crystal, symmetry, system, functional, IP [eV]
CsFeS2, "Immm, No. 71", "(103) surface, from the bulk band edges", ML-r2SCAN+rVV10, 4.95
NiMnCr2O6, "R3, No. 146", "(02-21) surface, from the bulk band edges", ML-r2SCAN+U, 6.14
CsGeSbTe3, "P2_1/m, No. 11", "(10-1) surface, from the bulk band edges", ML-HSE06 hybrid DFT, 4.01
MnTeF6, R-3, "(10-14) surface, from the bulk band edges", ML-HSE06 hybrid DFT, 7.59
BeAlPTe, "R3m, No. 160", "(0001) surface, from the bulk band edges", ML-HSE06 hybrid DFT, 5.68
NbSnO4, "C2/m, No. 12", "(010) surface, from the bulk band edges", ML-r2SCAN+U, 5.56
Sr4FeSbO8, "Cmmm, No. 65", "(100) surface, from the bulk band edges", ML-HSE06 hybrid DFT, 4.58
Ba2La2HgW2O12, "R-3, No. 148", "(11-20) surface, from the bulk band edges", ML-HSE06 hybrid DFT, 6.51
ScGaSb2O7, "Pmm2, No. 25", "(001) surface, from the bulk band edges", ML-HSE06 hybrid DFT, 6.70
MgFe2O4, "Pnma, No. 62", "(100) surface, from the bulk band edges", ML-r2SCAN meta-GGA, 5.28
Pd(ClO3)2, "P2_1/c, No. 14", "(100) surface, from the bulk band edges", ML-r2SCAN+rVV10, 7.38
C11H10Br2O3, "P2_1, No. 4", "(10-3) surface, from the bulk band edges", ML-HSE06 hybrid DFT, 6.37
SrZn2Si2O7, "Cmcm, No. 63", "(110) surface, from the bulk band edges", ML-r2SCAN meta-GGA, 7.23
GaSnO3, "C2/m, No. 12", "(110) surface, from the bulk band edges", ML-r2SCAN meta-GGA, 6.05
Ba3Nb2VO9, "P6_3mc, No. 186", "(11-20) surface, from the bulk band edges", ML-HSE06 hybrid DFT, 4.07
rock-salt AlN, -, "(111) surface, from the bulk band edges", ML-r2SCAN meta-GGA, 5.11